Estimates for ideal, clean interfaces

compound, theory, remark, result
W(110) on a Li-terminated γ-LiAlO2-type LiAlO2(101) substrate, estimated r2SCAN+rVV10, this method failed a lab check: a work of adhesion's change between two substrates, interfacial cleavage energy 0.92 J/m2
Pnma PtSi(101) on Pnma GdScO3(100), estimated r2SCAN+rVV10, this method failed a lab check: work of separation, work of separation (WoS) 1.41 J/m2
LiZn(111) [Fd-3m] grown on HfO2(010) [Pbca], estimated r2SCAN+rVV10, this method failed a lab check: work of separation, work of separation (WoS) 1.31 J/m2
R32 Ni3Se2(10-11) on Fmmm Rb2P3(001), estimated r2SCAN+rVV10, this method failed a lab check: work of separation, work of separation (WoS) 0.38 J/m2